Values estimated by a neural network for real and hypothetical materials (not calculations)

* BeKAsS₃ (C2/c, #15): ML-r²SCAN+rVV10 shifted to the HSE06 gap ideal solar cell efficiency η (thickness L = 0.5 μm, direct absorption) 3.9 %
* AuGe₂Pt₂ (C2/c, #15): ML-r²SCAN+rVV10 real part ε1 of the complex permittivity for 633 nm light -3.9